Calculated results with some random noise added

m-HfO2, Ti on the Hf site beside substitutional Sr on the Hf sublattice by approximate HSE06 -> binding energy when E_F lies at the conduction band's bottom -0.73 eV